Read every value below as a machine-learned estimate of what the stated method would give, not as a calculation or measurement. Some random noise has been added.

Here the binding energy Eb (neutral defects, positive = bound) for lithium in an interstitial position adjacent to ruthenium in an interstitial position in baddeleyite (zirconium dioxide) is given by surrogate DFT-HSE06 as about 1.1 eV.
For a single S interstitial at the interface of Si(111) with an overlayer of YGa (remark: an idealized interface), the surrogate DFT-r2SCAN segregation energy (negative when the best interface site is more stable than a site inside the semiconductor) is -5.03 eV.
What does surrogate DFT-HSE06 give for the pair binding strength (energy by which the neutral pair lies below its separate neutral constituents) of one Co atom in place of a host Te atom in the first coordination shell of substitutional P on the Mo site in 1L MoTe2? about 1.68 eV.
For Sb at a site normally held by Si at the boundary between Si(111) and a film of WNi4 (relaxed from COD 1523560) (remark: an idealized interface), the best-site segregation energy (interface minus semiconductor interior) expected from surrogate DFT-r2SCAN is about -0.7 eV.
For an overlayer of In(101) on Hf-terminated HfB2(0001) (aluminium diboride structure) with 0.38 ML of C at the buried interface (remark: this method has passed no lab check, and failed one on pairs that react), the work of separation at the surrogate r2SCAN+rVV10 level of theory is 2.27 J m⁻².
Surrogate DFT-HSE06 E_bind for neutral pair from neutral constituents (energy released on pairing) for Be on Al's site next to interstitial F in zinc-blende AlAs (F-43m): 0.55 eV.
At the surrogate r2SCAN+rVV10 level, the work of separation (relaxed separated slabs minus the joined interface, per unit area, with the impurity on its preferred side) for TiO2-terminated SrTiO3(001) (cubic perovskite structure) coated with Na(110), with a sheet density of 4.9e14 S atoms per cm² at the boundary (remark: this method failed a lab check: a work of adhesion's change between two substrates) is 1.59 J m⁻².
The surrogate DFT-HSE06 value of the trap binding energy (last interstitial only, all species neutral, positive if trapped) for Sc at an interstitial site attached to the B3V complex in silicon (Si) is about 4.5 eV.
If surrogate DFT-r2SCAN is used for interstitial Zn at the interface that Si(001) forms with ScGe (remark: an idealized interface), the resulting segregation energy (dopant energy at the best interface site minus that inside the semiconductor) is -1.82 eV.
At the surrogate DFT-r2SCAN level, the segregation energy (minimum dopant energy over interface sites minus its energy within the semiconductor) for substitutional N at the interface between LaIr2 (relaxed from COD 2310884) and SiGe(001) (remark: an idealized interface) is -3.3 eV.
The surrogate DFT-r2SCAN result for the work of separation of an overlayer of NiAl(110) on ThO2(111) (fluorite structure) with 7.4e14 atoms/cm² of Si at the buried interface (remark: not checked against measurements) is 0.8 J m⁻².
Next is a single Mo interstitial held at a single Sn2V defect in diamond cubic silicon, where surrogate DFT-HSE06 puts the neutral-interstitial binding energy at about 2.1 eV.
For the Au_i defect sitting between the Yb (fcc) film and the Ge(110) surface (remark: an idealized interface), the segregation energy (dopant energy at the best interface site minus that inside the semiconductor) expected from surrogate DFT-r2SCAN is -2.95 eV.
With the surrogate DFT-r2SCAN functional, the interfacial dopant segregation energy for interstitial O at the boundary between Si(001) and a film of Al2O3 (remark: an idealized interface; a learned potential made the glass) works out to about -0.43 eV.
Method: surrogate DFT-HSE06; property: binding energy (positive if they attract) (between neutral defects); structure: the Fᵢ–Cu_Ge complex in zincblende SiGe (F4̄3m, no. 216, alloy with ordered site occupancy); value: about 1.2 eV.
